formula; symmetry; system; theory; WF [eV]
Mg2FeIrP2; Ibam; (010) surface; ML-DFT (r2SCAN); 3.1
DyLi(110) surface; Pm-3m; -; ML-DFT (r2SCAN); 3.1